Machine-learning estimates, not calculations

1. ZrH2(101)/CoAl(110): ML-estimated r2SCAN+rVV10 work of interfacial separation 2.7 J m⁻²
2. α-W(110)/CaTe(100): ML-estimated r2SCAN+rVV10 (remark: this method failed a lab check: work of separation) work of interfacial separation 1.3 J m⁻²
3. BeF2(01-11)/Li2Te(110): ML-estimated r2SCAN+rVV10 work of interfacial separation 1 J m⁻²
4. HfN(100)/Cu2ZnSnSe4(100): ML-estimated r2SCAN+rVV10 (remark: this method failed a lab check: work of separation) work of interfacial separation 1.5 J m⁻²
5. R-3m PtCoO2(0001) on P21/m ZrTe3(001): ML-estimated r2SCAN+rVV10 work of interfacial separation 2.6 J m⁻²
6. Pnma CoB(110) on Pnma Pt2Ge3(001): ML-estimated r2SCAN+rVV10 work of interfacial separation 2.9 J m⁻²
7. P63/mmc MnAs(10-10) on Pnma IrGe(001): ML-estimated r2SCAN+rVV10 work of interfacial separation 2.6 J m⁻²
8. CoPt(101)/Nb5B6(010): ML-estimated r2SCAN+rVV10 work of interfacial separation 4.7 J m⁻²
9. Pnma BiF3(100) on P-3m1 Ce2N2Se(01-11): ML-estimated r2SCAN+rVV10 work of interfacial separation 1 J m⁻²
10. P63/mmc GaSe(0001) on Fm-3m Mg2Si(110): ML-estimated r2SCAN+rVV10 work of interfacial separation 0.3 J m⁻²
11. ScPt3(100)/In2S3(001): ML-estimated r2SCAN+rVV10 (remark: this method failed a lab check: work of separation) work of interfacial separation 1.7 J m⁻²
12. HfC(100)/FeBO3(10-14): ML-estimated r2SCAN+rVV10 (remark: this method failed a lab check: work of separation) work of interfacial separation 1.3 J m⁻²
13. V3B2(100)/GaP(110): ML-estimated r2SCAN+rVV10 (remark: this method failed a lab check: work of separation) work of interfacial separation 3.1 J m⁻²
14. LaRh(010)/BaSnO3(110): ML-estimated r2SCAN+rVV10 (remark: this method failed a lab check: work of separation) work of interfacial separation 1.9 J m⁻²
15. Sn(100)/GaP(110): ML-estimated r2SCAN+rVV10 (remark: this method failed a lab check: work of separation) work of interfacial separation 0.8 J m⁻²
16. Mo2N(100) covered by Ag(111): ML-estimated r2SCAN+rVV10 (remark: this method has passed no lab check, and failed one on pairs that react) work of separation (WoS) 2.3 J m⁻²
17. P4/nmm InBi(102) on Pm-3m TbZn(110): ML-estimated r2SCAN+rVV10 work of interfacial separation 1.6 J m⁻²
18. SrMg2As2(0001)/GaP(111)B: ML-estimated r2SCAN+rVV10 work of interfacial separation 1.2 J m⁻²
19. Cmce Ga(001) on P4/mmm TaRu(101): ML-estimated r2SCAN+rVV10 work of interfacial separation 3 J m⁻²
20. C2/m TiO(20-1) on P6/mmm LaGa2(10-12): ML-estimated r2SCAN+rVV10 work of interfacial separation 1.6 J m⁻²
21. Mo3Si(100)/TaIr3(100): ML-estimated r2SCAN+rVV10 work of interfacial separation 5.1 J m⁻²
22. P6/mmm YSi2(10-10) on F-43m SiGe(110): ML-estimated r2SCAN+rVV10 (remark: this method failed a lab check: work of separation) work of interfacial separation 1.5 J m⁻²
23. NbP(103)/WC(10-10): ML-estimated r2SCAN+rVV10 work of interfacial separation 2.8 J m⁻²
24. RuB2(100)/ZrRh3(110): ML-estimated r2SCAN+rVV10 work of interfacial separation 4.9 J m⁻²
25. Pt(111)/Ba3As2O8(0001): ML-estimated r2SCAN+rVV10 (remark: this method failed a lab check: work of separation) work of interfacial separation 0.6 J m⁻²
26. WN(0001)/NdZn(111): ML-estimated r2SCAN+rVV10 work of interfacial separation 4 J m⁻²
27. KBr(100)/Ba3In2O6(001): ML-estimated r2SCAN+rVV10 work of interfacial separation 0.3 J m⁻²
28. NbIr(100)/cubic CuI(100): ML-estimated r2SCAN+rVV10 (remark: this method failed a lab check: work of separation) work of interfacial separation 1.7 J m⁻²
29. P63/mmc Hf(0001) on Fm-3m LaBi(100): ML-estimated r2SCAN+rVV10 work of interfacial separation 2 J m⁻²
30. Pm-3m YAg(111) on Pm-3m CuAu3(111): ML-estimated r2SCAN+rVV10 work of interfacial separation 3.3 J m⁻²
31. Pd2Si(0001) covered by Be(0001): ML-estimated r2SCAN+rVV10 (remark: this method has passed no lab check, and failed one on pairs that react) work of separation (WoS) 2.9 J m⁻²
32. MgTe2O5(001)/Lu2Sn2O7(110): ML-estimated r2SCAN+rVV10 work of interfacial separation 0.8 J m⁻²